Fm-3m ThSe(100) on P-3m1 SrZn2P2(0001) was studied in ML-r2SCAN+rVV10 with HSE06 band edges (remark: this method failed a lab check), where its Schottky barrier Φ_n equals 0.35 eV.
cubic Pd(111)/monoclinic In2Ge2O7(010) was studied in ML-r2SCAN+rVV10 with HSE06 band edges (remark: this method failed a lab check), where its Schottky barrier Φ_n equals 0.96 eV.